ML-HSE06 + spin-orbit coupling gives the AlAs/In0.0625Al0.1875Ga0.75As0.375P0.625 heterojunction (substrate: GaAs(110)) (remark: this method failed a lab check) an electron barrier from the first layer into the second of 0.17 eV.